Surrogate-model predictions

Compound, Space group, Case, Method, Result
beta-Si3N4, P63/m, C on Si's site next to Li on Si's site, surrogate HSE06, "binding energy (Fermi energy at the conduction band edge, isolated defects minus complex) -2.19 eV"
zinc-blende ZnS, F-43m, Sb_Zn-Ag_Zn associate, estimated HSE06, "binding energy (Ag_Zn′ + Sb_Zn• -> (Ag_Zn–Sb_Zn)×, isolated defects minus complex) 0.54 eV"
α-SnO, P4/nmm, In_Sn-Br_O associate, ML-estimated HSE06, "binding energy (Fermi energy at the valence band edge, isolated defects minus complex) 0.35 eV"
rhombohedral perovskite AlLaO3, -, Na_La-N_O associate, ML-HSE06, "binding energy (N_O•••• + Na_La• -> (N_O–Na_La)•••••, isolated defects minus complex) 1.77 eV"
rutile GeO2, P42/mnm, P on Ge's site next to interstitial Mn, ML-HSE06, "binding energy (P_Ge• + Mn_i× -> (P_Ge–Mn_i)•, isolated defects minus complex) 0.94 eV"
alpha-quartz SiO2, P3221, Cu_i-Re_Si associate, surrogate HSE06, "binding energy (neutral defects, isolated defects minus complex) 2.64 eV"
ordered Hf0.5Zr0.5O2, Pc, "P_Zr-P_O associate, an ordered alloy", ML-predicted HSE06, "binding energy (neutral defects, isolated defects minus complex) 4.1 eV"
rutile SnO2, P42/mnm, Nb on Sn's site next to Nb on Sn's site, ML-estimated HSE06, "binding energy (Nb_Sn• + Nb_Sn• -> (Nb_Sn–Nb_Sn)••, isolated defects minus complex) -0.18 eV"